Estimates, from a fitted model

ML-estimated bulk modulus [GPa]:
CaTi4Ni3O12 = 206
Na3SrO (Pm-3m) = 18.8
Li2Sb2RhF15 = 25.9
ordered InTe2.5S6.5 (P-1) = 20.3
Ti0.83Zr0.17 = 100
Ga2W2C = 167
Cd0.59Sr0.41LiF3 = 63
VLu2TaZnS9 = 61
TiWC2 (P-6m2) = 327
NbSb2S2IO8 = 28.7
Mo2O (Fd-3m) = 280
K14ZnSi16 = 18.4
FeTlSe3 = 27.1
NaAl2H7 = 21.7
BaBi2 (P21/m) = 34.7
MoN2 = 333
CsFe2Br5 = 15.0
CoIn2Se4 = 36.7
Rb3Li2CaFe3S8 = 28.7
Ba0.92Ni4Sb8.76Sn3.24 = 79
HgSe0.72S0.28 = 57
CaCd2Si2 = 60
Mn4Si2O7(OH)2 = 99
PtI2 = 21.7